ML estimates:

crystal; symmetry; case; theory; remark; result
ZnIn₂O₄; I-4, tetragonal; migration of the zinc vacancy, ion charge: 2, path: the easiest; ML-HSE06 on a learned potential's paths; -; migration barrier 1.81 eV
YPtF₇; P2₁/c, monoclinic; -; ML-DFT (r2SCAN); -; hole mass 9.9 m_e
CoGa₂O₂(PO₄); C2, monoclinic; (11-1)-oriented surface; ML-DFT (r2SCAN); -; surface energy 0.95 J/m2
YVO₄; I4₁/a, tetragonal; migration of the yttrium vacancy, ion charge: 3, path: the easiest; ML-r2SCAN on a learned potential's paths; -; migration barrier 2.88 eV
Pt₆Zn₅Ga; Immm, orthorhombic; -; ML-DFT (r2SCAN); -; mean linear thermal expansion at 300 K 12.0 ppm/K
InAlN (6.25% In)/In₀.₁₈₇₅Al₀.₄₃₇₅Ga₀.₃₇₅N heterojunction on GaN(10−10); -; -; ML-HSE06 with spin–orbit coupling; this method failed a lab check; electron barrier from the first layer into the second -0.89 eV
Nb₃Te₄ (10-10) on a SrAg₂Se₂ (001) [Pnma] substrate; -; -; ML-r2SCAN+rVV10 with HSE06 band edges; this method failed a lab check; electron barrier 0.35 eV
Pd₂Si (10-10) on a WSe₂ (0001) substrate; -; -; ML-r2SCAN+rVV10 with HSE06 band edges; this method failed a lab check; electron barrier 0.54 eV
AlGaP (68.75% Al)/AlGaAs (81.25% Al) heterojunction on In₀.₃₇₅Al₀.₆₂₅As(110); -; -; ML-HSE06 with spin–orbit coupling; this method failed a lab check; hole barrier from the first layer into the second -0.20 eV
amorphous Sc0.9Al0.1O1.5 on GaAs; -; -; ML-r2SCAN with hybrid band edges; "a learned potential made the glass; this method failed a lab check"; electron barrier 2.05 eV
Pd(001) on ThO2(110) (fluorite structure); -; -; ML-r2SCAN+rVV10 with HSE06 band edges; -; electron barrier 3.66 eV
LaIr₅ on InAlAs₂ (001); -; -; ML-r2SCAN with HSE06 band edges; this method failed a lab check; electron barrier 0.37 eV
Ni (111) on a ZrSi (111) substrate; -; -; ML-r2SCAN+rVV10; this method failed a lab check; work of separation 3.93 J/m²
NbHTeSe; R3m, rhombohedral; niobium-on-selenium antisite (NbSe); ML-hybrid DFT (HSE06); further charges may be stable; transition level above valence band (0/-1) 0.98 eV
Sm₃Mg₂Cu₆H₈; R-3m, rhombohedral; -; ML-DFT (r2SCAN); -; shear modulus 46.8 GPa
Zr2SbTeO2; Pmmn; -; ML-DFT (r2SCAN); -; shear modulus 36.8 GPa
Bi₃Cu/amorphous SiO₂ gate stack; -; -; ML-DFT (r2SCAN); "a learned potential made the glass; this method failed a lab check"; effective work function 4.09 eV
HfNb2C2; Immm; -; ML-DFT (r2SCAN); -; energy of formation -0.73 eV/atom
K₂AuTaO₄; P2/c, monoclinic; -; ML-r2SCAN+rVV10; -; predicted band gap 2.50 eV
Mn₃V₃Fe₂₁Si₄; Pmc2₁, orthorhombic; -; ML-DFT (r2SCAN); -; phonon-limited resistivity at 300 K 67 μΩ cm
Pd₃Cu₁₃; Amm2, orthorhombic; (010)-oriented surface; ML-RPBE; -; adsorption energy of H by RPBE -0.17 eV
K4AgBiTe; R3m; (11-20) surface, from the bulk band edges; ML-DFT (r2SCAN); -; ionization energy 2.49 eV
Ba₃Sr₃Si₂N₂; P6₃/mmc, hexagonal; -; ML-r2SCAN+rVV10; without LO-TO splitting; top optical phonon 479 cm-1
Mg14ZnGa4O20; I4/m; (001) surface; ML-DFT (r2SCAN); -; surface energy 0.79 J/m2